Estimated by a model fitted to DFT

Hf0.5Zr0.5O2 in hafnia's polar orthorhombic form, with Hf and Zr in alternate (001) planes, vacancy of O next to interstitial Mn by ML-predicted HSE06 (remark: shallow levels aren't counted) -> ε(-2/-3) − E_V 5.24 eV
alpha-Al2O3, 1NN complex of an interstitial O atom with the V_Al defect by ML-HSE06 (remark: shallow levels aren't counted) -> transition level for -1/-2 relative to the VBM 2.41 eV
α-quartz SiO2, substitutional Ge on the Si site and P occupying one O site side by side by ML-HSE06 (remark: shallow levels aren't counted) -> thermodynamic charge transition level (+3/+2) from the valence band 1 eV
cubic InP [F-43m], Be substituting for In next to Li in place of one In atom by estimated HSE06 (remark: shallow levels aren't counted) -> thermodynamic -2/-3 level above the valence band 0.86 eV
hexagonal La2O3, B-on-La substitution directly beside one S atom in place of a host O atom by ML-predicted HSE06 (remark: shallow levels aren't counted) -> ε(+6/+4) above the valence band maximum 1.19 eV
rutile TiO2 [P42/mnm], S occupying one O site and Re substituting for Ti side by side by surrogate HSE06 (remark: shallow levels aren't counted) -> +3/+2 level relative to the VBM 2.04 eV
C [Fd-3m], complex of one Ge atom in place of a host C atom and an interstitial N atom at nearest-neighbour separation by ML-HSE06 (remark: shallow levels aren't counted) -> thermodynamic +1/0 level above the valence band 1.75 eV
monoclinic HfO2 [P21/c], Al on Hf's site next to As on Hf's site by ML-estimated HSE06 (remark: shallow levels aren't counted) -> transition level above valence band (-2/-4) 4.98 eV
wurtzite GaN, nearest-neighbour configuration of a single La atom replacing Ga and the N interstitial by surrogate HSE06 (remark: shallow levels aren't counted) -> 0/-1 charge-state transition energy above the VBM 2.48 eV
monoclinic ZrO2, nearest-neighbor pair of a W_Zr substitution and a tantalum atom occupying a zirconium site by ML-HSE06 (remark: shallow levels aren't counted) -> transition level for +3/+2 relative to the VBM 2.82 eV
bixbyite In2O3, complex of N on the O site and Ni at an In site by surrogate HSE06 (remark: shallow levels aren't counted) -> transition level above valence band (+2/+1) 1.84 eV
beta-SiC, nearest-neighbor pair of a N_Si substitution and boron in place of one carbon atom by surrogate HSE06 (remark: shallow levels aren't counted) -> +1/0 ionization level above the VBM 0.32 eV
2H-WS2 [P63/mmc], Mo_W substitutional defect adjacent to a single In atom replacing W by estimated HSE06 (remark: shallow levels aren't counted) -> transition level above valence band (-1/-2) 0.51 eV
2H-MoS2, substitutional Be on the Mo site next to a single Y atom replacing Mo by surrogate HSE06 (remark: shallow levels aren't counted) -> E(-1/-2) − E_VBM 0.65 eV
β-Ga2O3, Fe_Ga-Ti_Ga pair by ML-estimated HSE06 (remark: shallow levels aren't counted) -> transition level above valence band (0/-1) 4.04 eV
rock-salt MgO, P on the O sublattice adjacent to the P-on-O substitution by ML-predicted HSE06 (remark: shallow levels aren't counted) -> position of the +2/+1 level above the VBM 2.25 eV
cuprite Cu2O, Zr in place of one Cu atom beside Cu on the O site by ML-predicted HSE06 (remark: shallow levels aren't counted) -> (0/-1) level measured from the valence band maximum 2 eV
hafnon, HfSiO4, extra O atom between lattice sites as a nearest neighbour of substitutional Fe on the Si site by ML-HSE06 (remark: shallow levels aren't counted) -> ε(+1/0) referenced to the valence band edge 1.06 eV
diamond cubic Si, complex of one Mn atom in an interstitial position and the Ni_i defect at nearest-neighbour separation by ML-estimated HSE06 (remark: shallow levels aren't counted) -> +1/0 ionization level above the VBM 0.94 eV
tetragonal SrTiO3 [I4/mcm], complex of a magnesium atom occupying a titanium site and silicon on the strontium site by surrogate HSE06 (remark: shallow levels aren't counted) -> 0/-2 level relative to the VBM 3.11 eV
cubic GaAs, F_As-Cl_i pair by surrogate HSE06 (remark: shallow levels aren't counted) -> +1/-1 ionization level above the VBM 1.11 eV
BN [F-43m], interstitial H next to interstitial Mn by estimated HSE06 (remark: shallow levels aren't counted) -> 0/-1 level relative to the VBM 5.61 eV
crystalline InGaZnO4, with Ga and Zn ordered in rows, nearest-neighbor pair of a Zr atom occupying a Ga site and N on the O site by ML-HSE06 (remark: shallow levels aren't counted) -> thermodynamic charge transition level (+5/+1) from the valence band 0.64 eV
zinc-blende GaP, Cl on P's site next to Mg on Ga's site by estimated HSE06 (remark: shallow levels aren't counted) -> thermodynamic 0/-1 level above the valence band 1.92 eV